Provenance: each value below was estimated by a machine-learned model emulating the named method, and none was calculated or measured. Some random noise has been added.

The table lists the ML-estimated r2SCAN solute segregation energy (energy with the dopant at its preferred interface site less that with it in the semiconductor) for the C-on-Si substitution at the interface of Ru2Si on SiGe(110) (remark: an idealized interface) as about 0.9 eV.
Next is one Ta atom in an interstitial position at the interface of SiGe(110) with an overlayer of Yb (fcc) (remark: an idealized interface), where ML-estimated r2SCAN puts the segregation energy (minimum dopant energy over interface sites minus its energy within the semiconductor) at -1.8 eV.
System: an interstitial vanadium atom where Ga meets Si(111) (remark: an idealized interface); functional: ML-estimated r2SCAN; segregation energy (minimum dopant energy over interface sites minus its energy within the semiconductor): about -1.53 eV.
Within ML-estimated r2SCAN, the interfacial segregation energy (energy at the preferred interface site, taking the semiconductor interior as zero) for substitutional Be sitting between the VN (rock salt) film and the Si(110) surface (remark: an idealized interface) comes to -2.54 eV.
System: the Gd3Si5/Ge(111) interface with interstitial W (remark: an idealized interface); functional: ML-estimated r2SCAN; segregation energy per atom (most stable interface position minus a position inside the semiconductor): -4.11 eV.
The energy of segregation (dopant at the optimal interface site minus dopant in the semiconductor) that ML-estimated r2SCAN assigns to the O_i defect located at the Ge(111)/MoAl5 boundary (remark: an idealized interface) is about -1.9 eV.
At the ML-estimated r2SCAN level, the dopant segregation energy (best interface site relative to the semiconductor interior, negative if the interface is preferred) for Y3Ge5 (AlB2 type with ordered vacancies) on Si(111) with interstitial Zn at the interface (remark: an idealized interface) is -1.0 eV.
Using ML-estimated r2SCAN, we find that the interfacial segregation energy for Ni at an interstitial site at the interface of Si(001) with an overlayer of V3Ge (remark: an idealized interface) is -2.0 eV.
Checked the ML-estimated r2SCAN segregation energy (dopant energy at the best interface site minus that inside the semiconductor) for B at a site normally held by Si where V3Ge (relaxed from COD 1538974) meets Si(111) (remark: an idealized interface) and got -1.6 eV.
